| Compound | Space group | Case | Method | Remark | E(0/-) - E_VBM [eV] |
|---|---|---|---|---|---|
| Y3CuGeTe7 | #173 | Ge-on-Y antisite defect | ML-r2SCAN with HSE06 band edges | further charges may be stable | 0.1 |